Estimated by a model fitted to DFT

1. hexagonal Nb₃S₄ (112̄0)/hexagonal SrPd₅ (101̄0): ML-r2SCAN+rVV10 work of separation 1.9 J/m²
2. Cmcm InI(010) on I-42m Cu2ZnGeSe4(101): ML-r2SCAN+rVV10 work of separation 0.6 J/m²